# Estimates from a network trained on simulations for known or invented materials

Calculations on rhombohedral ThZnSn2Bi2 in R3m with ML-HSE yield an estimated band gap of 0.00 eV.
Calculations on orthorhombic ordered Na0.5Li0.5UPa2O8 in F222 with ML-HSE yield an estimated band gap of 2.82 eV.
With ML-HSE, we obtain for monoclinic AlSnF7 in P21/c an estimated band gap of 6.53 eV.
Calculations on BaSrZnS3 in P1 with ML-HSE yield an estimated band gap of 3.28 eV.
With ML-HSE, we obtain for orthorhombic CsMoO2(PO4) in Fddd an estimated band gap of 4.31 eV.
With ML-HSE, we obtain for tetragonal Ca3ZrO5 in I4/mcm an estimated band gap of 4.21 eV.
With ML-HSE, we obtain for monoclinic CaTlCdBO5 in P21 an estimated band gap of 2.23 eV.
With ML-HSE, we obtain for orthorhombic Sc3TaO7 in C2221 an estimated band gap of 5.03 eV.
With ML-HSE, we obtain for rhombohedral K3Zr(TeO4)3F in R3 an estimated band gap of 3.44 eV.
With ML-HSE, we obtain for triclinic Ge3P2Ir2Os in P1 an estimated band gap of 0.85 eV.
Calculations on triclinic Ba21Th7InS50 in P-1 with ML-G0W0 with spin-orbit coupling yield an estimated band gap of 3.02 eV.
Calculations on cubic BaCaGaTaO6 in F-43m with ML-DD-RSH-CAM with spin-orbit coupling yield an estimated band gap of 6.81 eV.
Calculations on tetragonal Sc2Zn2In2Pb8S17 in I-4 with ML-HSE yield an estimated band gap of 1.85 eV.
Calculations on triclinic C12H14Tc4MgO6 in P-1 with ML-HSE yield an estimated band gap of 3.28 eV.
With ML-HSE, we obtain for AgBiTe2 in C2/m an estimated band gap of 0.44 eV.
With ML-HSE, we obtain for tetragonal Ra2Sc2Ge2O in I4/mmm an estimated band gap of 0.00 eV.
With ML-HSE, we obtain for orthorhombic CaGeGa in Pmmm an estimated band gap of 0.00 eV.
Calculations on trigonal GaAlWO6 in P321 with ML-HSE yield an estimated band gap of 4.17 eV.
Calculations on monoclinic Y3BiSe6 in P21/m with ML-HSE yield an estimated band gap of 2.15 eV.
Calculations on orthorhombic MnThSe3 in Cmcm with ML-DD-RSH-CAM with spin-orbit coupling yield an estimated band gap of 1.46 eV.
Calculations on triclinic K27Na5Si32 in P1 with ML-DD-r2SCANH yield an estimated band gap of 2.38 eV.
Calculations on monoclinic RbAgScCl5 in C2/c with ML-HSE yield an estimated band gap of 4.13 eV.
With ML-GW (G0W0@r2SCAN), we obtain for monoclinic K5GaSn2 in P21/m an estimated band gap of 0.89 eV.
Calculations on triclinic Ag5UO2(HSO4)(SO4)3·H2O in P-1 with ML-HSE yield an estimated band gap of 2.70 eV.